Within ML-HSE06 + SOC, the Al0.0625Ga0.9375As0.5Sb0.5/Al0.1875In0.8125As heterojunction (substrate: InP(001)) (remark: this method failed a lab check) is found to have a hole barrier from the first layer into the second of 0.4 eV.